The (20-21) face of TbIr3B2 (space group P6/mmm) was studied in an ML model of the study of adsorption in HSE06 (starting from r2SCAN's structures), where its hydrogen adsorption energy calculated with the HSE06 hybrid functional equals -1.02 eV.
Within ML-DFT (r2SCAN), the (100) face of Hf3MgAl4Ni11Rh4 (space group P-4m2) is found to have an energy of adsorption of NH3 (r²SCAN meta-GGA) of -1.20 eV.
The (10-10) face of Rb2HfF6 (space group P-3m1) was studied in ML-RPBE, where its Ead of N using RPBE equals 3.28 eV.
Within ML-RPBE, the (001) face of Er2Fe2Si2C (space group C2/m) is found to have an Ead of N using RPBE of -0.86 eV.
Within ML-DFT (r2SCAN), the (213) face of Ti3Si (space group I-42m) is found to have an Ead of H using r²SCAN of -1.40 eV.
The (11-22) face of Li5In4 (space group P-3m1) was studied in ML-RPBE, where its *OH adsorption energy ΔE from RPBE equals -1.42 eV.
The (001) surface of MoRh6Ga5 (space group Immm) was studied in ML-RPBE, where its *CH3 adsorption energy ΔE from RPBE equals 0.91 eV.
Within an ML model of the study of adsorption in HSE06+D4 (starting from r2SCAN's structures), the (10-11) face of YCo3B2 (space group P6/mmm) is found to have an adsorption energy E_ads of CO calculated using HSE06 with the D4 dispersion correction of -2.83 eV.
The (20-1) surface of Pt15Fe2Pb4Bi8Te2 (space group C2) was studied in an ML model of the study of adsorption in HSE06 (starting from r2SCAN's structures), where its HSE06 adsorption energy of CO equals -1.13 eV.
The (116) face of ZnMn2O4 (space group I41/amd) was studied in an ML model of the study of adsorption in HSE06+D4 (starting from r2SCAN's structures), where its adsorption energy E_ads of OH calculated using HSE06 with the D4 dispersion correction equals 0.39 eV.
The (0001) face of Ni3TeIr6 (space group R-3) was studied in ML-RPBE, where its Ead of Cl using RPBE equals -0.11 eV.
The (131) face of Fe5Co4Ni (space group C2/m) was studied in ML-RPBE, where its Ead of N using RPBE equals -0.46 eV.
Within ML-DFT (r2SCAN), the (100) surface of PtAg2 (space group C2/m) is found to have an Ead of H using r²SCAN of -0.22 eV.
The (10-12) surface of Mo2N (space group P63/mmc) was studied in an ML model of the study of adsorption in HSE06 (starting from r2SCAN's structures), where its oxygen adsorption energy calculated with the HSE06 hybrid functional equals -1.78 eV.
The (0001) face of Dy4Zr6P5Pd4Pt6 (space group R-3m) was studied in ML-RPBE, where its Ead of N using RPBE equals 0.74 eV.
Within an ML model of the study of adsorption in HSE06 (starting from r2SCAN's structures), the (110) face of TiRh (space group Pm-3m) is found to have an oxygen adsorption energy calculated with the HSE06 hybrid functional of -2.20 eV.